Learned estimates of DFT results for possibly hypothetical materials (not calculations)

crystal	space group	case	functional	remark	result
triclinic LiCu₄B₉C₁₂N₉I₅	#1	Li–B exchange defect, charge: 0	ML-r²SCAN	-	formation energy of a pair of neighbouring anti-site defects 3.74 eV
1L-SnSe₂ in contact with In (001)	-	-	ML-r2SCAN+rVV10	-	unrelaxed work of separation W_sep 1.26 J/m2
AuHf on amorphous SiO2	-	-	ML-r²SCAN	a learned potential made the glass	unrelaxed work of separation 1.50 J/m2
rhombohedral Sb	#166	Ga in dilute solid solution	ML-r2SCAN+rVV10	-	E_sol relative to the pure solute element 0.24 eV
Tl₂PtCl₆ (110)/Cs₂HgO₂ (110) interface	-	-	ML-r2SCAN+rVV10 with HSE06 band edges	-	valence-band edge of Tl₂PtCl₆ above that of Cs₂HgO₂ -1.60 eV
glassy Si₀.₆₇P₀.₃₃O₂.₁₆₅	-	-	ML-r2SCAN with HSE06's shift	a learned potential made the glass; this method failed a lab check	estimated Tauc optical gap 7.74 eV
Ti₂AlN (0001)/SrBi₂Ta₂O₉ (100) interface, lattice match 2	-	-	ML-r2SCAN+rVV10 with HSE06 band edges	this method failed a lab check	n-type Schottky barrier 0.95 eV
Ti2MoSi6	C222	(111) surface	ML-r²SCAN	-	specific surface energy 1.93 J/m2
glassy Ge₀.₁₉Si₀.₅Se₀.₃₁	-	-	ML-r2SCAN+rVV10	a learned potential made the glass	ΔE_f -0.04 eV per atom
Y2Ga2Se	R-3m	-	ML-HSE06	-	estimated bandgap 0.00 eV
trigonal SrLa₂Ru	#164	(101̄2) surface plane	ML-r²SCAN	-	vacuum work function 2.53 eV
Sc on a β-Ga₂O₃ (100) substrate	-	-	ML-r²SCAN	-	specific interfacial energy -6.83 J/m2
tetragonal La₄Cr₄Co₇Ru₂W₆	#115	-	ML-r²SCAN	-	ΔH_f 0.09 eV per atom
triclinic MnZn₃Co₃Cu₂Rh₃	#1	-	ML-r²SCAN	-	plasma energy ħω_p 4.03 eV
orthorhombic MgGa₃SnP₅	#20	Mg vacancy, optimal growth conditions for forming the defect	ML-r2SCAN with HSE06 band edges	further charges may be stable	formation energy ΔE_f with the Fermi level at the center of the bandgap 1.98 eV
orthorhombic Nb₄Al₂Ni₆B₄Ir	#71	-	ML-r²SCAN	-	ρ(300 K) 60 μΩ-cm
glassy P₀.₀₇Te₀.₅₈S₀.₃₅	-	-	ML-r2SCAN+rVV10	a learned potential made the glass	E-modulus 17.5 GPa
hexagonal CoPt₂	#194	-	ML-r²SCAN	-	plasma energy ħω_p 6.22 eV
monoclinic Sr₂ZnI₆	#12	-	ML-HSE06	-	estimated bandgap 3.76 eV
NaAgCdCl4	Imma	-	ML-r2SCAN+rVV10	-	valence-band hole effective mass 3.11 m_e
Nb₅Si₃ (100)/ZrSe₂ (0001) interface	-	-	ML-r2SCAN+rVV10	this method failed a lab check	separation work 1.69 J/m2
tetragonal CaZnO₂	#123	-	ML-PBEsol+U	-	static dielectric constant κ 37.6
KRh4Al5	P4/nmm	(001) surface	ML-r2SCAN+rVV10	-	specific surface energy 0.14 J/m2
La2Nb2NiO9	C2/m	Ca on La's site	ML-DD-RSH-CAM	further charges may be stable	(0/-1) charge transition level above the VBM 1.28 eV
In₀.₃₁₂₅Al₀.₆₈₇₅As₀.₅P₀.₅/Ga₀.₃₇₅In₀.₆₂₅P interface grown on GaAs(001)	-	-	ML-HSE06 with spin–orbit coupling	this method failed a lab check	conduction-band edge of In₀.₆₂₅Ga₀.₃₇₅P above that of In₀.₃₁₂₅Al₀.₆₈₇₅As₀.₅P₀.₅ -0.14 eV
monoclinic BaZnPtTe₃	#11	-	ML-evGW0	-	estimated bandgap 0.99 eV
monoclinic Ce₂AgVS₆	#14	-	ML-HSE06	-	estimated bandgap 0.71 eV
Tl4GeSnSe6	P1	-	ML-r2SCAN+rVV10	-	valence-band hole effective mass 0.85 m_e
monoclinic CoTe₂S₆	#12	-	ML-r2SCAN+rVV10	-	K_0 33.6 GPa
P-3m1 CaMg2Bi2(0001) on P42/mnm MgTa2O6(101)	-	-	ML-r2SCAN+rVV10	this method failed a lab check	separation work 0.92 J/m2
monoclinic ScTa₅C₆	#12	(001) surface plane	ML-r²SCAN	-	specific surface energy 2.82 J/m2
glassy Ge₀.₄₃Si₀.₂Se₀.₃₇	-	-	an ML model of a learned potential	-	volumetric mass density 4.19 g/cm3